README: all listed values are machine-learned estimates of what the stated method would give and should not be cited as calculations or measurements. Some random noise has been added.

Applied to a complex of As at a site normally held by Se and a single Sc atom replacing W at nearest-neighbour separation in WSe2 (P63/mmc), estimated HSE06 gives the pair binding strength (energy by which the neutral pair lies below its separate neutral constituents) as 0.4 eV.
For a vacancy left by a missing O atom immediately neighbouring Ni on the Si sublattice in hafnon, HfSiO4, estimated HSE06 gives the neutral binding energy (referenced to the two isolated neutral defects, positive if pairing is favoured) as 6.1 eV.
Question: For the 1NN complex of an extra Co atom between lattice sites with substitutional Te on the Se site in WSe2 (P63/mmc) (remark: all defects neutral), what is the pairwise binding energy in estimated HSE06? Answer: about 0.5 eV.
In the estimated HSE06 description of one In atom in place of a host Ge atom immediately neighbouring a vacancy on the Ge sublattice in GeO2 (P42/mnm), the binding energy (drop in energy from two distant neutral defects to one neutral pair) is 1.2 eV.
Estimated HSE06 puts the neutral binding energy (referenced to the two isolated neutral defects, positive if pairing is favoured) for the Mn_i defect immediately neighbouring a single Ta interstitial in HfSiO4 (I41/amd) at about 1.0 eV.
For the first-neighbour pair formed by a single S interstitial and a single S interstitial in CaF2, the estimated HSE06 pair dissociation energy (energy needed to split the neutral pair into isolated neutral defects) is about 2.6 eV.
The entry for substitutional Bi on the P site paired with one As atom in place of a host Ga atom at nearest-neighbour distance in zinc-blende GaP (remark: all defects neutral) records the estimated HSE06 pair binding energy as 0.90 eV.
In the case of zinc-blende GaAs containing an interstitial B atom and W at an interstitial site as nearest neighbours, the defect-pair binding energy (all species neutral, positive for attraction) from estimated HSE06 is 1.8 eV.
The estimated HSE06 result for the neutral complex binding energy of hexagonal La2O3 containing one Ti atom in place of a host La atom and interstitial Pt as nearest neighbours is 1.82 eV.
The value we adopt for the estimated HSE06 neutral complex binding energy of the 1NN complex of one O atom in an interstitial position with one N atom in place of a host O atom in CeO2 is 1.4 eV.
The estimated HSE06 data give the association energy (energy released on pairing, with all species neutral) for the first-neighbour pair formed by Sn substituting for Zn and a vacancy left by a missing Te atom in zinc-blende ZnTe as 2.48 eV.
Result for an extra Pd atom between lattice sites next to an interstitial Pd atom in Si3N4 (remark: all defects neutral), estimated HSE06 level, binding energy: about 1.71 eV.
Estimated binding energy (cost of moving the two defects far apart, all species neutral) for quartz-type GeO2 with interstitial Mo sitting right next to an interstitial C atom (estimated HSE06): 4.10 eV.
With the estimated HSE06 functional, the binding energy for the Se_O substitutional defect directly beside the Pt_Ge substitutional defect in rutile GeO2 (remark: all defects neutral) works out to 0.8 eV.
Density functional theory with estimated HSE06 puts the neutral binding energy (referenced to the two isolated neutral defects, positive if pairing is favoured) for GaP (F-43m) with Cl substituting for P sitting right next to one Zr atom in place of a host Ga atom at 0.4 eV.
Method: estimated HSE06; property: binding energy; structure: the S_i defect and Cl occupying one N site on neighbouring sites in BN (P63/mmc) (remark: all defects neutral); value: 7.6 eV.
Entry for the 1NN complex of Sc on the Si sublattice with one Cu atom in an interstitial position in SiC (F-43m): estimated HSE06 pair binding strength (energy by which the neutral pair lies below its separate neutral constituents) = 2.7 eV.
